Np3Te4 (C2/m), Te migration by the vacancy mechanism, path: the easiest by ML-r2SCAN on a learned potential's paths -> activation energy for migration 1.24 eV